Neural-network predictions for materials that may not exist

Task: estimate the ML-r2SCAN+rVV10 with HSE06 band edges result for the Re (0001)–single-layer phosphorene interface (remark: this method failed a lab check).
Answer: electron barrier 0.54 eV

Task: estimate the ML-r2SCAN+rVV10 with HSE06 band edges result for monolayer GaTe on TiC(100) (remark: this method failed a lab check).
Answer: electron barrier 0.91 eV

Task: estimate the ML-r2SCAN+rVV10 with HSE06 band edges result for monolayer BiOBr on Ni(111) (remark: this method failed a lab check).
Answer: electron barrier -0.49 eV

Task: estimate the ML-r2SCAN+rVV10 with HSE06 band edges result for the Bi (0001)–single-layer MoS$_2$ interface (remark: this method failed a lab check).
Answer: electron barrier 0.18 eV

Q: What does ML-r2SCAN+rVV10 with HSE06 band edges give for monolayer WSSe (S side down) on HfSiS (remark: this method failed a lab check)?
A: The electron barrier is 0.79 eV.

Q: What does ML-r2SCAN+rVV10 with HSE06 band edges give for the ZrN (100)–single-layer PtS$_2$ interface (remark: this method failed a lab check)?
A: The electron barrier is 0.90 eV.

Q: What does ML-r2SCAN+rVV10 with HSE06 band edges give for the HfN (100)–single-layer InSe interface (remark: this method failed a lab check)?
A: The electron barrier is 0.43 eV.

Q: What does ML-r2SCAN+rVV10 with HSE06 band edges give for the ZrSiTe–single-layer GaSe interface (remark: this method failed a lab check)?
A: The electron barrier is 1.56 eV.

Task: estimate the ML-r2SCAN+rVV10 with HSE06 band edges result for the ZrSiSe–single-layer MoSSe (Se side down) interface (remark: this method failed a lab check).
Answer: electron barrier 1.35 eV

Task: estimate the ML-r2SCAN+rVV10 with HSE06 band edges result for monolayer WS2 on MoSi2(110) (remark: this method failed a lab check).
Answer: electron barrier 0.47 eV

Q: What does ML-r2SCAN+rVV10 with HSE06 band edges give for the Ni (111)–single-layer MoTe$_2$ interface (remark: this method failed a lab check)?
A: The electron barrier is 0.71 eV.

Q: What does ML-r2SCAN+rVV10 with HSE06 band edges give for the Sn (100)–single-layer BiOI interface (remark: this method failed a lab check)?
A: The electron barrier is -0.34 eV.

Q: What does ML-r2SCAN+rVV10 with HSE06 band edges give for monolayer InSe on Re(0001) (remark: this method failed a lab check)?
A: The electron barrier is 0.68 eV.

Q: What does ML-r2SCAN+rVV10 with HSE06 band edges give for the NbSe$_2$–single-layer PdS$_2$ interface (remark: this method failed a lab check)?
A: The electron barrier is 1.49 eV.

Task: estimate the ML-r2SCAN+rVV10 with HSE06 band edges result for the CoSi$_2$ (111)–single-layer PtSe$_2$ interface (remark: this method failed a lab check).
Answer: electron barrier 0.89 eV

Q: What does ML-r2SCAN+rVV10 with HSE06 band edges give for the Nb (110)–single-layer phosphorene interface (remark: this method failed a lab check)?
A: The electron barrier is 0.60 eV.

Q: What does ML-r2SCAN+rVV10 with HSE06 band edges give for the Cr (110)–single-layer PtSe$_2$ interface (remark: this method failed a lab check)?
A: The electron barrier is 1.24 eV.

Task: estimate the ML-r2SCAN+rVV10 with HSE06 band edges result for monolayer Bi2Se3 on TaSe2 (remark: this method failed a lab check).
Answer: electron barrier 0.09 eV

Q: What does ML-r2SCAN+rVV10 with HSE06 band edges give for the Td-WTe$_2$–single-layer WSi$_2$N$_4$ interface (remark: this method failed a lab check)?
A: The electron barrier is 1.58 eV.

Q: What does ML-r2SCAN+rVV10 with HSE06 band edges give for monolayer Bi2Te3 on Td-MoTe2 (remark: this method failed a lab check)?
A: The electron barrier is -0.20 eV.

Task: estimate the ML-r2SCAN+rVV10 with HSE06 band edges result for monolayer SnSe on Hf(0001) (remark: this method failed a lab check).
Answer: electron barrier 0.86 eV

Task: estimate the ML-r2SCAN+rVV10 with HSE06 band edges result for the TiN (110)–single-layer GeS interface (remark: this method failed a lab check).
Answer: electron barrier 1.23 eV

Q: What does ML-r2SCAN+rVV10 with HSE06 band edges give for monolayer WSSe (S side down) on ZrC(100) (remark: this method failed a lab check)?
A: The electron barrier is 0.20 eV.

Task: estimate the ML-r2SCAN+rVV10 with HSE06 band edges result for monolayer arsenene on Ni(111) (remark: this method failed a lab check).
Answer: electron barrier 0.86 eV